Task: estimate the ML-DFT-r2SCAN result for Sr4Ir2Ge (I-42d).
Answer: interband contribution to ε_2 at 1.25 eV 19

Q: What does ML-DFT-r2SCAN give for SnSbAs2Ir (P-6m2)?
A: The interband contribution to ε_2 at 1.25 eV is 17.

Task: estimate the ML-DFT-r2SCAN result for BaZn (Pnma).
Answer: interband contribution to ε_2 at 1.25 eV 24

Q: What does ML-DFT-r2SCAN give for La2Ni3Al2 (Cmcm)?
A: The interband contribution to ε_2 at 1.25 eV is 30.

Q: What does ML-DFT-r2SCAN give for GaNiGe8Rh6 (P-6c2)?
A: The interband contribution to ε_2 at 1.25 eV is 24.

Task: estimate the ML-DFT-r2SCAN result for MgSc4Mo5 (P4/mmm).
Answer: interband contribution to ε_2 at 1.25 eV 28

Task: estimate the ML-DFT-r2SCAN result for Zr5Mn4Ni (P4/mmm).
Answer: interband contribution to ε_2 at 1.25 eV 33

Q: What does ML-DFT-r2SCAN give for Al2Pt2SeSi (P4mm)?
A: The interband contribution to ε_2 at 1.25 eV is 15.

Task: estimate the ML-DFT-r2SCAN result for Ba4CaAl5Sn (P-6m2).
Answer: interband contribution to ε_2 at 1.25 eV 28

Q: What does ML-DFT-r2SCAN give for Ba2Pt4AgAs3 (P-4m2)?
A: The interband contribution to ε_2 at 1.25 eV is 14.

Q: What does ML-r²SCAN+rVV10 give for AlSn3Ge10Bi (Pmmm)?
A: The interband contribution to ε_2 at 1.25 eV is 16.

Q: What does ML-DFT-r2SCAN give for BaCaHf2SbAs2 (R-3m)?
A: The interband contribution to ε_2 at 1.25 eV is 10.